All values below are estimates from a machine-learned model of what the named method would give, not calculations or measurements. Some random noise has been added.

The ML-estimated HSE06 value of the interstitial trapping energy (energy before capture minus energy after, neutral charge states throughout) for a complex of one vacancy and two As on adjoining lattice sites in silicon after capturing interstitial Ag is 3.8 eV.
For a single B interstitial trapped by the dopant-decorated vacancy BiV in germanium (remark: all defects neutral), we find the ML-estimated HSE06 incremental interstitial binding energy to be 4.5 eV.
For the Ba-on-Ge substitution next to the Pt-on-Ge substitution in SiGe, ordered as zinc blende (the real alloy is random), we find the ML-estimated HSE06 complex binding energy (sum of the two neutral formation energies minus that of the neutral pair) to be about 1.2 eV.
Next is the Se3AsV complex in germanium, where ML-estimated HSE06 puts the total complex binding energy (summed formation energies of the neutral constituents minus that of the neutral cluster) at 8.2 eV.
Property: incremental binding energy (separate cluster and interstitial minus the combined complex, all neutral); system: a single B interstitial trapped by a vacancy whose nearest neighbours include two In in Si (Fd-3m); ML-estimated HSE06 value: 4.8 eV.
Method: ML-estimated HSE06; property: neutral-pair binding energy; structure: the P-on-Si substitution with an interstitial W atom as its nearest neighbour in SiGe, ordered as zinc blende (the real alloy is random); value: about -0.1 eV.
Checked the ML-estimated HSE06 pairwise binding energy for substitutional Ag with the Au-on-Ge substitution as its nearest neighbour in germanium (remark: all defects neutral) and got 0.9 eV.
The defect-pair binding energy for N at a site normally held by Si with one Ga atom in place of a host Si atom as its nearest neighbour in SiGe (F-43m) (remark: all defects neutral), according to ML-estimated HSE06, is about 1.2 eV.
Entry for a pair of adjacent defects in germanium comprising the Pt_i defect and Ti occupying one Ge site: ML-estimated HSE06 binding energy (drop in energy from two distant neutral defects to one neutral pair) = about 2.4 eV.
Next is a defect pair in SiGe, ordered as zinc blende (the real alloy is random) with the H_i defect next to one O atom in place of a host Si atom, where ML-estimated HSE06 puts the binding energy (separated minus paired, all defects neutral) at 2.3 eV.
Within the ML-estimated HSE06 approximation, the neutral binding energy (referenced to the two isolated neutral defects, positive if pairing is favoured) for the nearest-neighbour pair of H at an interstitial site and N at a site normally held by Si in SiGe, ordered as zinc blende (the real alloy is random) takes the value 2.0 eV.
